{"compound": "monolayer MoTe2 on ZrSiTe", "method": "ML-r2SCAN+rVV10 with HSE06 band edges", "remark": "this method failed a lab check", "Ec − EF at the interface [eV]": 1.17}
{"compound": "amorphous Ta53Zr35Al12 oxide", "method": "ML-r2SCAN+rVV10", "remark": "a learned potential made the glass", "formation energy per atom [eV/atom]": -3.25}
{"compound": "InLaSeS2", "space_group": "Cc, monoclinic", "method": "ML-DFT (r2SCAN)", "bulk elastic modulus [GPa]": 51.7}
{"compound": "Co6Ge2Sn(010) surface", "space_group": "Amm2, orthorhombic", "method": "ML-DFT (r2SCAN)", "E_surf [J/m2]": 1.24}
{"compound": "C13H17NOS", "space_group": "P-1, triclinic", "method": "ML-r2SCAN+rVV10", "predicted band-gap energy [eV]": 3.33}
{"compound": "trigonal CaCd2P2(0001) grown on rhombohedral Tl2O(0001)", "method": "ML-r2SCAN+rVV10", "remark": "this method failed a lab check", "work of interfacial separation [J/m2]": 0.47}
{"compound": "Pt2Co3Y8", "space_group": "P-1, triclinic", "method": "ML-DFT (r2SCAN)", "predicted band-gap energy [eV]": 0.00}
{"compound": "Sb", "space_group": "R-3m, rhombohedral", "system": "isolated Si impurity", "method": "ML-r2SCAN+rVV10", "solution energy relative to the elemental solute [eV]": 0.69}
{"compound": "Zn3Ir2Sr", "space_group": "Cmcm, orthorhombic", "method": "ML-DFT (r2SCAN)", "free-carrier plasma frequency [eV]": 3.19}
{"compound": "Os7TcLi8O24(01-12) surface", "space_group": "R3c, rhombohedral", "system": "from the bulk band edges", "method": "ML-DFT (r2SCAN)", "valence band maximum below the vacuum level [eV]": 5.32}
{"compound": "Sn3AgPt4Sr2", "space_group": "P-4m2, tetragonal", "method": "ML-DFT (r2SCAN)", "formation energy per atom [eV/atom]": -0.73}
{"compound": "Ga2Ca2Te5", "space_group": "I-43m, cubic", "method": "ML-DFT (r2SCAN)", "average electron effective mass [m0]": 0.30}
{"compound": "GaAl4Mg", "space_group": "F-43m, cubic", "method": "ML-r2SCAN, from the Fermi surface", "mean intraband plasma frequency [eV]": 9.10}
{"compound": "glassy As41Y25Te34", "method": "ML-r2SCAN with HSE06's shift", "remark": "a learned potential made the glass; this method failed a lab check", "predicted Eg (Tauc) [eV]": 1.22}
{"compound": "amorphous Zr79W11Sr10 oxide", "method": "ML-r2SCAN+rVV10", "remark": "a learned potential made the glass", "formation energy per atom [eV/atom]": -3.45}
{"compound": "junction between Ga0.25In0.75As and Si grown on Ge(001)", "method": "ML-HSE06 with spin–orbit coupling", "remark": "this method failed a lab check", "valence band offset Ev(In0.75Ga0.25As) − Ev(Si) [eV]": 0.33}
{"compound": "HfNi4B4", "space_group": "Ibam", "method": "ML-DFT (r2SCAN)", "modulus of elasticity in shear [GPa]": 119}
{"compound": "Co(0001)/Ca-terminated CaSnO3(010)", "method": "ML-r2SCAN+rVV10", "remark": "this method failed a lab check", "work of separation (WoS) [J/m2]": 1.20}
{"compound": "C2H4LiS5P", "space_group": "P2_1/c, monoclinic", "method": "ML-r2SCAN+rVV10", "average electron effective mass [m0]": 2.67}
{"compound": "AlZnON", "space_group": "R3m, rhombohedral", "method": "ML-DFT (r2SCAN)", "bulk elastic modulus [GPa]": 179}
{"compound": "amorphous La75Ge25", "method": "ML-DFT (r2SCAN)", "remark": "a learned potential made the glass", "formation energy per atom [eV/atom]": -0.41}
{"compound": "PtNiTl2O6(112) surface", "space_group": "P2_1/c, monoclinic", "method": "ML-r2SCAN+U", "valence band maximum below the vacuum level [eV]": 6.30}
{"compound": "AlMgSi(013) surface", "space_group": "Pnma, orthorhombic", "method": "ML-RPBE", "Ead of O using RPBE [eV]": -1.83}
{"compound": "Bi3Sc6Th2SbI8", "space_group": "I-4, tetragonal", "method": "ML-r2SCAN+D4", "modulus of elasticity in shear [GPa]": 14.7}